## AgTaS3 (space group Cmcm), interstitial tantalum diffusion, ion charge: 2, path: the easiest
ML-HSE06 on a learned potential's paths results
migration barrier: 1.53 eV

## LiZn2YSe4 (space group I-42m), lithium diffusion via vacancies, ion charge: 1, path: the easiest
ML-r2SCAN on a learned potential's paths results
migration barrier: 0.67 eV

## ZnS (space group F-43m), Zn migration by the vacancy mechanism, charge: 2, path: the easiest
ML-r2SCAN on a learned potential's paths results
migration barrier: 1.24 eV

## Zr2AlC (space group Cmm2), aluminum diffusion via vacancies, path: the easiest
ML-r2SCAN on a learned potential's paths results
migration barrier: 0.84 eV

## NbZn7 (space group Fm-3m), Nb migration by the vacancy mechanism, path: the easiest
ML-r2SCAN on a learned potential's paths results
migration barrier: 2.09 eV

## ordered AlTe0.5Se0.5 (space group P63/mmc), selenium diffusion via vacancies, path: the easiest
ML-r2SCAN on a learned potential's paths results
migration barrier: 1.58 eV

## Sr2PdF6 (space group Cmce), fluorine diffusion via vacancies, ion charge: -1, path: the easiest
ML-r2SCAN on a learned potential's paths results
migration barrier: 0.39 eV

## Y12Sc3InSe24 (space group P3c1), scandium diffusion via vacancies, ion charge: 3, path: the easiest
ML-r2SCAN+rVV10 on a learned potential's paths results
migration barrier: 1.53 eV

## ScNiGe (space group Pnma), interstitial germanium diffusion, path: the easiest
ML-r2SCAN on a learned potential's paths results
migration barrier: 0.95 eV

## La2HfNi2 (space group R3), lanthanum diffusion via vacancies, path: the easiest
ML-r2SCAN on a learned potential's paths results
migration barrier: 0.56 eV

## CdCo2CuSe4 (space group R-3m), copper diffusion via vacancies, ion charge: 1, path: the easiest
ML-r2SCAN on a learned potential's paths results
migration barrier: 0.70 eV

## Zr2PtN (space group P63/mmc), nitrogen diffusion via vacancies, path: the easiest
ML-r2SCAN on a learned potential's paths results
migration barrier: 2.65 eV